Estimates, from a fitted model

For each compound: ML-estimated refraction index; ML-estimated incompressibility [GPa]; ML-estimated average volume per atom [Å³]
CdI3K, 2.02 15.7 38.1
CsAlTiTe0.1O3.9, 1.72 45.8 18.66
K2SeW3O12, 1.98 51 14.81
Li2FeO2 (P2_12_12_1, orthorhombic), 1.89 81 9.54
Al2SiO4.09F1.8H0.2, 1.59 156 9.44
Mn0.98Fe0.01Sn0.97Sc0.04BYO6, 1.91 157 11.45
P213 Mn2Sb2Se3O12, 1.85 60 13.73
Li0.92N0.08H, 1.81 28.7 8.49
CaZrO0.2S2.8 (Pnma, orthorhombic), 2.79 78 21.1
Sr4Ba3Se6W2O25, 1.85 52 15.88
CuTiO3, 2.30 90 10.98
Cu2CrO5, 2.42 54 12.42
K3RbCaBr6, 1.60 14.8 35.6
Sr(LiO)2, 1.77 80 12.09
Na2CaW2S8, 2.37 26.3 24.0
K2OsF6, 1.54 28.9 15.10